These calculated values have been blurred a little, so none is exact

Compound & Symmetry & System & Method & Remark & Result \\
\hline
rutile SnO2 & P42/mnm & F on O's site next to N on O's site & approximate HSE06 & - & transition level above valence band (+1/0) 1.57 eV \\
zirconium(IV) silicate (ZrSiO4) & I4_1/amd & P_Si–H_i complex & approximate HSE06 & - & transition level above valence band (0/-2) 5.75 eV \\
wurtzite ZnO & P63mc & Mg on Zn's site next to Na on Zn's site & approximate HSE06 & a level of Mg_Zn–Na_Zn(0) may be missing & transition level above valence band (0/-1) -0.37 eV \\
2H-tungsten(IV) selenide & - & Cl_Se & approximate HSE06 & at or just beyond a band edge in HSE06 & transition level above valence band (0/-1) 1.66 eV \\
monoclinic ZrO2 & P21/c & Ti on Zr's site next to Y on Zr's site & approximate HSE06 & the host may rearrange around Ti_Zr–Y_Zr(+1) & transition level above valence band (+1/0) -0.27 eV \\
theta-aluminum(III) oxide & - & Mg_Al–N_O complex & approximate HSE06 & Mg_Al–N_O(+3) has rearranged away from the named sites; the host may rearrange around Mg_Al–N_O(+3) & transition level above valence band (+3/+2) 0.35 eV \\
monoclinic hafnium(IV) oxide & - & F_i & approximate HSE06 & the host may rearrange around F_i(0); F_i can rearrange into a lower defect & transition level above valence band (0/-1) 1.49 eV \\
diamond cubic elemental silicon & - & B_Si–Se_Si complex & approximate HSE06 & at or just beyond a band edge in HSE06 & transition level above valence band (0/-1) 0.74 eV \\
wurtzite aluminium nitride & P6_3mc & B_Al–S_N complex & approximate HSE06 & - & transition level above valence band (+1/-1) 4.92 eV \\
C & Fd-3m & Al on C's site next to Si on C's site & approximate HSE06 & - & transition level above valence band (0/-1) 2.94 eV \\
ordered Hf0.5Zr0.5O2 & Pc & Si_Hf–O_i complex, long-range-ordered alloy & approximate HSE06 & - & transition level above valence band (0/-2) 2.08 eV \\
wurtzite gallium mononitride & - & F_N–Mn_Ga complex & approximate HSE06 & - & transition level above valence band (+2/+1) 0.87 eV \\
rock-salt magnesium monoxide & - & F_O–N_O complex & approximate HSE06 & F_O–N_O(+4) may not be converged & transition level above valence band (+4/+2) 0.54 eV \\
zinc-blende GaAs & F-43m & Zn on Ga's site next to Zn on Ga's site & approximate HSE06 & - & transition level above valence band (-1/-2) 0.18 eV \\
bixbyite diindium trioxide & - & N_O–Zn_In complex & approximate HSE06 & - & transition level above valence band (+1/-1) 2.36 eV \\